Estimates for ideal, clean interfaces

LiCl(110)/Ni(111) interface by ML-estimated r2SCAN+rVV10 (remark: this method failed a lab check: a work of adhesion's change between two substrates) → work of separation 0.66 J/m²
P6_3/mmc Lu(10-10)/Pm-3m LaMg(110) interface by ML-estimated r2SCAN+rVV10 → work of separation 1.92 J/m²